Read every value below as a machine-learned estimate of what the stated method would give, not as a calculation or measurement. Some random noise has been added.

For an interface holding 8.0 atoms/nm² of Cl between Ir(001) and ZnO(10-10) (wurtzite structure) (remark: this method failed a lab check: a work of adhesion's change between two substrates), the estimated r2SCAN+rVV10 impurity-modified work of separation is 0.4 J/m2.
The predicted relaxed adhesion energy (work per area to split the interface, minimized over which surface keeps the impurity) for RuAl(110) on tungsten carbide-type MoC(10-10) with 1.4e15 atoms/cm² of B where the two meet (remark: not checked against measurements), using estimated r2SCAN, is 3.6 J/m².
Based on estimated r2SCAN+rVV10, the interfacial work of separation for the Cr(110)/Fe2P-type Pd2Si(11-21) interface with an amount of C equivalent to 0.88 ML (remark: this method has passed no lab check, and failed one on pairs that react) is estimated at 1.2 J/m².
Q: What is the estimated HSE06 pairwise binding energy for W at an interstitial site in the first coordination shell of the Bi_Sn substitutional defect in rutile SnO2 (remark: all defects neutral)? A: about 1.6 eV.
For a vacancy decorated with one B and three C on adjacent substitutional sites in germanium, the total binding energy (energy released on assembling the neutral cluster from isolated neutral defects) expected from estimated HSE06 is about 0.6 eV.
The incremental binding energy (separate cluster and interstitial minus the combined complex, all neutral) obtained with estimated HSE06 for a single Cu interstitial attached to a single As2V defect in Si is 3.6 eV.
The segregation energy (energy change on moving the dopant from inside the semiconductor to its most stable interface site) that estimated r2SCAN assigns to the Y3Si5/Ge(001) interface with the Nb_i defect (remark: an idealized interface) is -2.2 eV.
With estimated HSE06, the pair binding energy (neutral charge states, negative if unbound) for an extra Pd atom between lattice sites immediately neighbouring the Sr-on-In substitution in zinc-blende InP is 1.2 eV.
The table lists the estimated HSE06 association energy (energy released on pairing, with all species neutral) for one Ga atom in place of a host Sn atom immediately neighbouring one Cr atom in an interstitial position in SnO as 0.31 eV.
The estimated HSE06 functional places the binding energy (neutral pair relative to its separate neutral parts, positive if bound) for a single Hf atom replacing Ge and an interstitial Ag atom side by side in SiGe, ordered as zinc blende (the real alloy is random) at 2.42 eV.
We consider the Pb(001)-on-anti-rutile-type Ti2N(111) interface carrying a sheet density of 4.2e14 Mn atoms per cm² (remark: this method has passed no lab check, and failed one on pairs that react), for which the estimated r2SCAN+rVV10 relaxed work of adhesion is 2.1 J/m².
Estimated r2SCAN segregation energy per atom (most stable interface position minus a position inside the semiconductor) for the Sc_i defect at the interface between V3B2 and Si(111) (remark: an idealized interface): -2.4 eV.
Entry for a film of Cu(001) on V2C(111) (ζ-Fe2N structure) with 1.1e15 H atoms per square centimetre at the interface (remark: this method has passed no lab check, and failed one on pairs that react): estimated r2SCAN+rVV10 relaxed work of adhesion = about 2.0 J/m2.
